Machine-learning estimates, not calculations

ML-estimated HSE06 predicts that niobium on the hafnium site neighboring phosphorus on the oxygen site in monoclinic hafnia (remark: shallow levels aren't counted) has an acceptor ionization energy (0/−1) of 4.18 eV.
ML-HSE06 gives copper on the aluminum site neighboring hafnium on the aluminum site in alpha-aluminum oxide (R3̄c) (remark: shallow levels aren't counted) a (+2/+1) thermodynamic transition level above the valence band edge of 0.14 eV.